Estimated by a model fitted to DFT

According to ML-HSE06, the Y_Cu-V_O complex in Cu2O (Pn-3m) has a complex binding energy for total charge +1 of 0.36 eV.
According to ML-predicted HSE06, Na substituting for Ga with Li substituting for Zn as its nearest neighbour in InGaZnO4 (P2/m) (an ordered alloy) has a pair binding energy (Li_Zn(-1) + Na_Ga(0) → Li_Zn–Na_Ga(-1)) of 0.45 eV.
According to ML-predicted HSE06, one S atom in place of a host N atom next to Mn substituting for Ga in wurtzite GaN has a binding energy of the 0 complex of 0.85 eV.
At the estimated HSE06 level, a single Te atom replacing Ge and the Te_Ge substitutional defect on neighbouring sites in germanium shows a binding energy of the pair in charge state +2 of -0.13 eV.
According to surrogate HSE06, a single Cl atom replacing O immediately neighbouring a single Ag atom replacing Al in α-Al2O3 (remark: shallow levels aren't counted) has a ε(0/-1) − E_V of 1.93 eV.
At the surrogate r2SCAN level, migration of interstitial Co in HfSiO4 (I41/amd) (zircon-type, charge +3) shows a hopping barrier for long-range diffusion of 1.08 eV.
According to surrogate HSE06, Be occupying one La site paired with Sc at a site normally held by La at nearest-neighbour distance in A-type La2O3 (remark: shallow levels aren't counted) has a -1/-3 transition level relative to the CBM (downward) of 0.28 eV.
At the surrogate HSE06 level, the Ga_Ge-Mn_Si complex in zinc-blende SiGe (F-43m) (an ordered alloy) shows a binding energy when E_F lies at the conduction band's bottom of -0.3 eV.
According to surrogate HSE06, the Na-on-Mo substitution as a nearest neighbour of the Zr_Mo substitutional defect in 2H-MoS2 (P63/mmc) has a binding energy (positive if they attract) (Na_Mo(-1) + Zr_Mo(-2) → Na_Mo–Zr_Mo(-3)) of -0.18 eV.
At the ML-predicted HSE06 level, vanadium migration by the interstitial mechanism in AlN (P63mc) (wurtzite, charge +1) shows a migration barrier of 2.38 eV.
At the estimated HSE06 level, a complex of substitutional C on the Sn sublattice and Ti on the Sn site in rutile SnO2 shows a reaction energy gain for C_Sn(+1) + Ti_Sn(0) → C_Sn–Ti_Sn(+1) of 0.61 eV.
At the ML-predicted HSE06 level, interstitial copper next to a Si_i interstitial in silicon (remark: shallow levels aren't counted) shows an energy of the +1/0 transition above the valence band top of 0.46 eV.
At the estimated HSE06 level, one Lu atom in place of a host Ca atom in the first coordination shell of N occupying one F site in CaF2 (Fm-3m) (remark: shallow levels aren't counted) shows an energy of the +4/+3 transition above the valence band top of 1.5 eV.
At the surrogate HSE06 level, Nb on Zr's site next to Sr on Si's site in zircon, ZrSiO4 (remark: shallow levels aren't counted) shows a location of ε(+3/+2) above the valence band edge of 0.17 eV.
According to ML-predicted HSE06, the Fe-on-Zn substitution immediately neighbouring the La_Zn substitutional defect in wurtzite ZnO has a binding energy (positive if they attract) (Fermi level at the valence band's top) of -0.38 eV.
At the ML-estimated r2SCAN level, the Ca interstitial in charge state +2 in zinc-blende GaP shows a hopping barrier for long-range diffusion of 1.4 eV.